A fitted model's guesses for possibly hypothetical materials (not simulated directly)

We ran ML-DD-RSH-CAM on Mg on Ga's site in CuGaI4 (P-42c) (remark: further charges may be stable) and found that its trap level Et − Ev (0/-) is 1.1 eV.

When Nb12PtSn3 (Pmmm) is calculated with ML-r²SCAN, the compression modulus is 180 GPa.

When Al3Sb4(10-11) surface (P63/m) is calculated with ML-r²SCAN, the electron work function is 4.6 eV.

We ran ML-r²SCAN on VPdAu6(001) surface (P4/mmm) and found that its electron work function is 4.9 eV.

We ran ML-r²SCAN on Ti5TaAl2(081) surface (Pbam) and found that its Ead of O using r²SCAN is -3.5 eV.

When CaCuZn30O32 (Aea2) is calculated with ML-r²SCAN, the hole effective mass mh* is 6 m_0.

We ran ML-r²SCAN+U+rVV10 on TlCu2MoCl8 (P-1) and found that its heat of formation is -0.9 eV/atom.

When V (110) on zircon-structured ZrSiO4 (101) is calculated with ML-r²SCAN+rVV10 (remark: this method failed a lab check), the work of separation is 2.1 J m⁻².

We ran ML-r²SCAN+rVV10 on glassy (TiO2)0.611(Nb2O5)0.229(La2O3)0.16 (remark: a learned potential made the glass) and found that its gravimetric density is 4.8 g/cm^3.

We ran an ML model of a dielectric-dependent hybrid + SOC on the KTaO3–BaSnO3 heterointerface, coherently strained to (001)-oriented BaTiO3 (remark: this method failed a lab check) and found that its band offset VBM(first layer) − VBM(second layer) is 0.4 eV.

We ran ML-r²SCAN on crystalline TaTi on top of a-Al2O3 (remark: a learned potential made the glass; this method failed a lab check) and found that its Φm,eff is 3.8 eV.

When Ag3In on diamond(111) is calculated with ML-r²SCAN with HSE06 band edges (remark: this method failed a lab check), the Schottky barrier height for electrons is 4.1 eV.